Estimates, from a fitted model

ML-estimated electron effective mass m_e* [m_e]:
CsPbBr₂.₉₃Cl₀.₀₇ 0.358
InZn₂AlO₅ (#194) 0.290
Mn₂GeTe₄ 0.55
Ga₃Al₃Sb₄As₂ 0.108
V₃Mg₃Rb₂₁As₂P₁₂ 1.27
Sn0.93Eu0.07Te 0.113